Estimated by a model fitted to DFT

Cr(110) on SrSnO3(001) (orthorhombic perovskite structure) | surrogate r2SCAN+rVV10 (remark: this method failed a lab check: a work of adhesion's change between two substrates) | reversible work per unit area to separate the interface into two free surfaces: 3.46 J/m^2
Im-3m Nb(110) on R-3 MgPSe3(0001) | surrogate r2SCAN+rVV10 (remark: this method failed a lab check: work of separation) | work per unit area to separate the interface into two free surfaces: 3.04 J/m^2